MgGe2O5 (P-1), (100) surface
functional: ML-r²SCAN
γ_surf: 1.03 J m⁻²